ML estimates (not first-principles results)

ML-HSE06 + SOC predicts that a Si0.1875Ge0.6875Sn0.125/Si heterostructure (substrate: Si(001)) (remark: this method failed a lab check) has a VBM of Si0.1875Ge0.6875Sn0.125 relative to Si of 1.14 eV.